Ca4Ni3VP8O28 (space group P1)
functional: ML-r2SCAN+U
bulk modulus B_0: 84 GPa

Y8MgCuAg2 intermetallic (space group Pmm2)
functional: ML-DFT (r2SCAN)
estimated band gap: 0.00 eV

orthorhombic LaAsTe(001) on a double perovskite Ca3WO6(001) substrate
functional: ML-r2SCAN+rVV10 with HSE06 band edges
valence band lineup (LaAsTe measured from Ca3WO6): 3.87 eV

ScSbS3 (010) (space group Pnma)
functional: ML-DFT (r2SCAN)
ionization potential (IP): 5.81 eV